Estimated by a model fitted to DFT

LaCd(110) (Pm$\bar{3}$m)/niobium nitride (100) (Fm$\bar{3}$m) was studied in ML-r2SCAN+rVV10, where its work of separation (WoS) equals 1.85 J/m^2.
Within ML-r2SCAN+rVV10, Cmcm CaPtO3(001) on F-43m BeSe(110) is found to have a work of separation (WoS) of 0.98 J/m^2.
Im-3m V(110) on Pm-3m Ba3SnO(100) was studied in ML-r2SCAN+rVV10, where its work of separation (WoS) equals 2.03 J/m^2.
platinum silicide (011) (Pnma)/Rb$_2$HgO$_2$(110) (I4/mmm) was studied in ML-r2SCAN+rVV10 (remark: this method failed a lab check: work of separation), where its work of separation (WoS) equals 1.53 J/m^2.
tungsten ditelluride (001) (Pmn2$_1$)/LaMg$_2$(111) (Fd$\bar{3}$m) was studied in ML-r2SCAN+rVV10, where its work of separation (WoS) equals 1.33 J/m^2.
BaAgP(0001) (P6$_3$/mmc)/magnesium silicide (111) (Fm$\bar{3}$m) was studied in ML-r2SCAN+rVV10, where its work of separation (WoS) equals 0.84 J/m^2.
P6/mmm YSi2(10-10) on P-3m1 Li2CeP2(10-11) was studied in ML-r2SCAN+rVV10 (remark: this method failed a lab check: work of separation), where its work of separation (WoS) equals 1 J/m^2.
Cmc21 Si2N2O(010) on Pnnm CaBr2(110) was studied in ML-r2SCAN+rVV10, where its work of separation (WoS) equals 0.66 J/m^2.
thallium fluoride (100) (Pbcm)/boron nitride (110) (F$\bar{4}$3m) was studied in ML-r2SCAN+rVV10, where its work of separation (WoS) equals 0.39 J/m^2.
Within ML-r2SCAN+rVV10, hafnium nitride (100) (Fm$\bar{3}$m)/hafnium disulfide (0001) (P$\bar{3}$m1) (remark: this method failed a lab check: work of separation) is found to have a work of separation (WoS) of 1.65 J/m^2.
P42/ncm AuBr(001) on I-42d CuAlTe2(110) was studied in ML-r2SCAN+rVV10, where its work of separation (WoS) equals 0.25 J/m^2.
I4/mcm CuAl2(101) on R-3m LaCuO2(01-12) was studied in ML-r2SCAN+rVV10 (remark: this method failed a lab check: work of separation), where its work of separation (WoS) equals 1.6 J/m^2.
Within ML-r2SCAN+rVV10, Zr$_5$Al$_3$C(10$\bar{1}$0) (P6$_3$/mcm)/copper aluminum oxide (10$\bar{1}$0) (P6$_3$/mmc) (remark: this method failed a lab check: work of separation) is found to have a work of separation (WoS) of 1.65 J/m^2.
TiIr$_3$(100) (Pm$\bar{3}$m)/NbBO$_4$(110) (I4$_1$/amd) was studied in ML-r2SCAN+rVV10 (remark: this method failed a lab check: work of separation), where its work of separation (WoS) equals 2.5 J/m^2.
Within ML-r2SCAN+rVV10, P-4m2 Si3Ge(112) [diamond structure (110)] on R-3m RbDyO2(10-14) is found to have a work of separation (WoS) of 1.02 J/m^2.
silver(110) (Fm$\bar{3}$m)/ZrRu(100) (Pm$\bar{3}$m) was studied in ML-r2SCAN+rVV10, where its work of separation (WoS) equals 2.84 J/m^2.
Within ML-r2SCAN+rVV10, V$_3$Sb(111) (Pm$\bar{3}$n)/tungsten(110) (Im$\bar{3}$m) is found to have a work of separation (WoS) of 4.68 J/m^2.
Within ML-r2SCAN+rVV10, I-42d AgInS2(110) on P-4m2 AlInP2(112) [zincblende (110)] is found to have a work of separation (WoS) of 1.57 J/m^2.
Fm-3m KI(110) on P3121 GeO2(10-11) was studied in ML-r2SCAN+rVV10, where its work of separation (WoS) equals 0.55 J/m^2.
Cu$_2$HgSiTe$_4$(110) (I$\bar{4}$2m)/cesium germanium iodide (11$\bar{2}$0) (R3m) was studied in ML-r2SCAN+rVV10, where its work of separation (WoS) equals 0.3 J/m^2.
CuBSe$_2$(101) (I$\bar{4}$2d)/zirconium triselenide (001) (P2$_1$/m) was studied in ML-r2SCAN+rVV10, where its work of separation (WoS) equals 0.4 J/m^2.
Pm-3m YAg(110) on Pm-3m ErMg(100) was studied in ML-r2SCAN+rVV10, where its work of separation (WoS) equals 2.04 J/m^2.
Ti$_9$Se$_2$(010) (Pbam)/NbAu$_2$(10$\bar{1}$1) (P6/mmm) was studied in ML-r2SCAN+rVV10, where its work of separation (WoS) equals 2.66 J/m^2.
LaMg$_2$(100) (Fd$\bar{3}$m)/Ta$_5$N$_6$(0001) (P6$_3$/mcm) was studied in ML-r2SCAN+rVV10, where its work of separation (WoS) equals 2.57 J/m^2.